Read every value below as a machine-learned estimate of what the stated method would give, not as a calculation or measurement. Some random noise has been added.

The ML-predicted r²SCAN number for the bulk-to-interface segregation energy of Mg occupying one Si site at the plane of contact between Y and SiGe(100) (remark: an idealized interface) is -2.1 eV.
The ML-predicted r²SCAN value of the interfacial dopant segregation energy for a single Pt interstitial at an interface site in the Y₂Au/Si(110) stack (remark: an idealized interface) is -2.3 eV.
Based on ML-predicted r²SCAN, the segregation energy per dopant atom for Se on a host lattice site at the buried interface of Sc₂Pt (relaxed from COD 2106085)-covered Si(100) (remark: an idealized interface) is estimated at about -3.6 eV.
Based on ML-predicted r²SCAN, the dopant segregation energy (positive if the dopant prefers the semiconductor interior to every interface site) for Bi occupying one Si site at the plane of contact between Nb₃Ge and Si(100) (remark: an idealized interface) is estimated at about -1.1 eV.
The ML-predicted r²SCAN prediction for the interface segregation energy (referenced to the dopant inside the semiconductor, negative if the best interface site attracts it) of a substitutional Zn atom at the Si(111) face beneath a layer of Mo (remark: an idealized interface) is -1.3 eV.
The ML-predicted r²SCAN functional places the dopant segregation energy for interstitial O sitting between the ScSi film and the Si(111) surface (remark: an idealized interface) at about -0.94 eV.
ML-predicted r²SCAN | a single F interstitial in the interfacial region of a-ScTaO₄/Si(100) (remark: an idealized interface; a learned potential made the glass) | segregation energy per atom (most stable interface position minus a position inside the semiconductor) | -2.5 eV
At the ML-predicted r²SCAN level, the interface segregation energy (lowest-energy interface site minus semiconductor bulk site) for a single Al atom replacing Si sitting between the Pd₂Ga (relaxed from COD 8102983) film and the Si(110) surface (remark: an idealized interface) is -1.6 eV.
Estimated segregation energy (minimum dopant energy over interface sites minus its energy within the semiconductor) for substitutional Sn on the Si site located at the Si(100)/HfNi₂Si₂ boundary (remark: an idealized interface) (ML-predicted r²SCAN): about -0.4 eV.
For an interstitial Cl atom at the boundary between SiGe(100) and a film of a-Si₀.₆Ca₀.₄O₁.₁₆N₀.₂₉ (remark: an idealized interface; a learned potential made the glass), the interfacial segregation energy expected from ML-predicted r²SCAN is about -1.6 eV.
For a single Ta interstitial at the a-Ta₀.₉Nb₀.₁O₂.₅/Si(100) interface (remark: an idealized interface; a learned potential made the glass), ML-predicted r²SCAN gives the bulk-to-interface transfer energy (dopant energy at the best interface site minus that in the semiconductor) as 0.30 eV.
For a system consisting of one Au atom in an interstitial position placed at the a-HfO₂-on-Si(100) interface (remark: an idealized interface; a learned potential made the glass), the ML-predicted r²SCAN segregation energy (best interface site versus semiconductor bulk, negative values favour pile-up) is -1.1 eV.
